# Machine-learning estimates for real and hypothetical materials

Calculations on amorphous Sr-doped SiO₂ (3 cation % Sr) with ML-r2SCAN+rVV10 (remark: a learned potential made the glass) yield an E_form of -2.99 eV per atom.

Calculations on amorphous antimony-tellurium-selenium (9 at.% Sb, 45 at.% Te and 46 at.% Se) with ML-r2SCAN+rVV10 (remark: a learned potential made the glass) yield an E_form of 0.05 eV per atom.

Calculations on amorphous Si18Ge11Te30S41 with ML-r2SCAN+rVV10 (remark: a learned potential made the glass) yield an E_form of -0.33 eV per atom.

With ML-r2SCAN+rVV10, we obtain for amorphous In33Ge64Te3 (remark: a learned potential made the glass) an E_form of 0.07 eV per atom.

Calculations on amorphous tungsten-boron-nitrogen (68 at.% W, 23 at.% B and 9 at.% N) with ML-DFT-r2SCAN (remark: a learned potential made the glass) yield an E_form of 0.10 eV per atom.

With ML-r2SCAN+rVV10, we obtain for a-Sc-Si-P-O (cation ratio Sc:Si:P = 48:36:16) (remark: a learned potential made the glass) an E_form of -3.24 eV per atom.

Calculations on amorphous iron-manganese-boron alloy (53 at.% Fe, 11 at.% Mn and 36 at.% B) with ML-DFT-r2SCAN (remark: a learned potential made the glass) yield an E_form of -0.03 eV per atom.

With ML-r2SCAN+rVV10, we obtain for amorphous Si93Al7 oxynitride with 26% N (remark: a learned potential made the glass) an E_form of -2.38 eV per atom.

Calculations on amorphous B/Al-doped SiO₂ (16 cation % B and 8 cation % Al) with ML-r2SCAN+rVV10 (remark: a learned potential made the glass) yield an E_form of -2.92 eV per atom.

With ML-DFT-r2SCAN, we obtain for amorphous cobalt-hafnium-boron-phosphorus alloy (60 at.% Co, 11 at.% Hf, 20 at.% B and 9 at.% P) (remark: a learned potential made the glass) an E_form of -0.21 eV per atom.

With ML-r2SCAN+rVV10, we obtain for a-CaSb₃ (remark: a learned potential made the glass) an E_form of -0.29 eV per atom.

With ML-r2SCAN+rVV10, we obtain for amorphous Al71P24Y5 oxide (remark: a learned potential made the glass) an E_form of -3.05 eV per atom.

Calculations on amorphous Zr90Al10 with ML-DFT-r2SCAN (remark: a learned potential made the glass) yield an E_form of 0.02 eV per atom.

With ML-r2SCAN+rVV10, we obtain for amorphous Si-doped Y₂O₃ (5 cation % Si) (remark: a learned potential made the glass) an E_form of -3.77 eV per atom.

With ML-r2SCAN+rVV10, we obtain for amorphous bismuth-iron-silicon alloy (33 at.% Bi, 31 at.% Fe and 36 at.% Si) (remark: a learned potential made the glass) an E_form of 0.21 eV per atom.

Calculations on amorphous Zr69Mo31 oxide with ML-r2SCAN+rVV10 (remark: a learned potential made the glass) yield an E_form of -3.17 eV per atom.

Calculations on a-Nb-Al-O (cation ratio Nb:Al = 55:45) with ML-r2SCAN+rVV10 (remark: a learned potential made the glass) yield an E_form of -2.98 eV per atom.

With ML-r2SCAN+rVV10, we obtain for amorphous Ge20Te60Se20 (remark: a learned potential made the glass) an E_form of 0.01 eV per atom.

Calculations on amorphous Al57Y29Si14 oxide with ML-r2SCAN+rVV10 (remark: a learned potential made the glass) yield an E_form of -3.38 eV per atom.

Calculations on amorphous Si46B27Ni27 oxide with ML-r2SCAN+rVV10 (remark: a learned potential made the glass) yield an E_form of -2.61 eV per atom.

Calculations on amorphous yttrium-strontium-scandium-silicon alloy (74 at.% Y, 12 at.% Sr, 8 at.% Sc and 6 at.% Si) with ML-DFT-r2SCAN (remark: a learned potential made the glass) yield an E_form of 0.03 eV per atom.

With ML-DFT-r2SCAN, we obtain for amorphous iron-hafnium-boron alloy (68 at.% Fe, 5 at.% Hf and 27 at.% B) (remark: a learned potential made the glass) an E_form of -0.04 eV per atom.

With ML-r2SCAN+rVV10, we obtain for a-Bi-Te-O (cation ratio Bi:Te = 73:27) (remark: a learned potential made the glass) an E_form of -1.26 eV per atom.

Calculations on a-Si₁₇La₁₆.₆W₃.₃O₅₁.₈N₁₁.₄ with ML-r2SCAN+rVV10 (remark: a learned potential made the glass) yield an E_form of -2.96 eV per atom.